Estimates, from a fitted model

# ML-estimated elastic stiffness constant C11 [GPa]; ML-estimated Debye temperature [kelvins]; ML-estimated hardness [GPa]; ML-estimated enthalpy of formation [eV/atom]; ML-estimated point of fusion [K]
P63/mmc F2 | 6.7, 160, 0.53, -0.22, 76.5
Zn0.3Cu0.7CrScO4 | 277, 530, 11.7, -2.59, 1938
GeTi | 228, 470, 8.4, -0.68, 1821
V2LuZn20 | 154, 330, 5.1, -0.14, 1115
Mg0.7Be0.3O | 333, 930, 9.5, -3.11, 2374
Lu3Ge | 114, 210, 3.61, -0.62, 1922
B2CW2Y | 431, 470, 16.6, -0.47, 2559
Ag2Bi2Rh2S7 | 105, 210, 1.71, -0.40, 1151
RbSe2 | 25.0, 140, 0.85, -0.74, 714
Fe0.28Mn0.72 | 161, 420, 5.2, -0.05, 1429
Zr6FeGe2 | 202, 340, 8.6, -0.61, 1936
Ba5Mn4In8O21 | 191, 340, 6.4, -2.26, 1766
I41/amd CaVO4 | 163, 450, 4.56, -2.80, 1644
Zn2Ge | 107, 320, 3.63, -0.04, 789
Au0.2Co0.8 | 258, 340, 2.18, 0.06, 1538
Mn0.99Mg0.01CO3 | 224, 530, 2.33, -1.86, 1301
MnVFe2 | 212, 440, 7.6, -0.13, 1664
I41/a RbTl3SnS4 | 36.2, 140, 0.83, -0.63, 805
CdBrF | 89, 200, 0.77, -1.73, 963
Fm-3m Ni0.17Pt0.83 | 320, 260, 1.27, -0.02, 1754
Nb3Sb7 | 201, 320, 5.1, -0.32, 1539
Ti1.2Ni0.8 | 220, 400, 8.5, -0.32, 1463
Mg6V4Ga2FeO20 | 201, 570, 7.2, -2.61, 1561
AlZn2 | 130, 350, 3.83, -0.07, 765
Al0.8Co6.32Mo0.66W0.22 | 273, 470, 4.64, -0.08, 1478
Pm-3m CsZnCl3 | 45.1, 210, 0.96, -1.86, 676
Rh0.96Au0.04 | 397, 450, 1.13, 0.04, 2044
KSr0.04Cd0.96F3 | 110, 310, 1.27, -2.70, 1204
GeC | 399, 740, 24.4, 0.12, 2030
K0.98Rb0.02F | 64, 330, 0.289, -2.95, 1109
SrCu2As1.99Ge0.01 | 128, 270, 2.22, -0.60, 1290
Co0.42Fe0.58 | 255, 470, 2.81, -0.11, 1688